According to ML-r²SCAN+rVV10 shifted to the HSE06 gap, monoclinic C10H10BrN2O2V (C2/c) has a lowest photon energy with direct absorption coefficient α_dir ≥ 10 μm⁻¹ of 4.0 eV. According to ML-r²SCAN shifted to the HSE06 gap, KYP2O7 (P21/c) has a lowest photon energy with direct absorption coefficient α_dir ≥ 10 μm⁻¹ of 8.6 eV. According to ML-r²SCAN+rVV10 shifted to the HSE06 gap, triclinic C13H12BF2N3 (P-1) has a lowest photon energy with direct absorption coefficient α_dir ≥ 10 μm⁻¹ of 2.7 eV. At the ML-r²SCAN+U+rVV10 shifted to the HSE06 gap level, triclinic RbTlFe2Br8 (P-1) shows a lowest photon energy with direct absorption coefficient α_dir ≥ 10 μm⁻¹ of 3.0 eV. According to ML-r²SCAN shifted to the HSE06 gap, monoclinic SrAg2SiF8 (P2/m) has a lowest photon energy with direct absorption coefficient α_dir ≥ 10 μm⁻¹ of 7.6 eV. At the ML-r²SCAN shifted to the HSE06 gap level, triclinic Ta2Sb4O11 (P-1) shows a lowest photon energy with direct absorption coefficient α_dir ≥ 10 μm⁻¹ of 4.4 eV. According to ML-r²SCAN shifted to the HSE06 gap, trigonal Dy2Be5BNO8 (P3m1) has a lowest photon energy with direct absorption coefficient α_dir ≥ 10 μm⁻¹ of 6.5 eV. According to ML-r²SCAN shifted to the HSE06 gap, orthorhombic GaSnTaS5 (Pmn2_1) has a lowest photon energy with direct absorption coefficient α_dir ≥ 10 μm⁻¹ of 1.8 eV. According to ML-r²SCAN+rVV10 shifted to the HSE06 gap, tetragonal Ba2O3 (I4_1md) has a lowest photon energy with direct absorption coefficient α_dir ≥ 10 μm⁻¹ of 4.7 eV. At the ML-r²SCAN+rVV10 shifted to the HSE06 gap level, monoclinic Cs6Rb4Li5Y3Ga2Cl30 (C2/m) shows a lowest photon energy with direct absorption coefficient α_dir ≥ 10 μm⁻¹ of 6.2 eV. At the ML-r²SCAN shifted to the HSE06 gap level, rhombohedral Mg2EuV2O8 (R-3m) shows a lowest photon energy with direct absorption coefficient α_dir ≥ 10 μm⁻¹ of 1.5 eV. At the ML-r²SCAN shifted to the HSE06 gap level, rhombohedral Tl4Fe16Bi3Sb9O48 (R3) shows a lowest photon energy with direct absorption coefficient α_dir ≥ 10 μm⁻¹ of 3.2 eV. According to ML-r²SCAN+rVV10 shifted to the HSE06 gap, orthorhombic SrPtS2 (Cmcm) has a lowest photon energy with direct absorption coefficient α_dir ≥ 10 μm⁻¹ of 2.6 eV. At the ML-r²SCAN shifted to the HSE06 gap level, triclinic Na4Y4TlO10 (P-1) shows a lowest photon energy with direct absorption coefficient α_dir ≥ 10 μm⁻¹ of 2.4 eV. According to ML-r²SCAN+rVV10 shifted to the HSE06 gap, triclinic Si22H16O (P-1) has a lowest photon energy with direct absorption coefficient α_dir ≥ 10 μm⁻¹ of 2.9 eV. According to ML-r²SCAN shifted to the HSE06 gap, triclinic CsNaThNb2O8 (P-1) has a lowest photon energy with direct absorption coefficient α_dir ≥ 10 μm⁻¹ of 5.8 eV.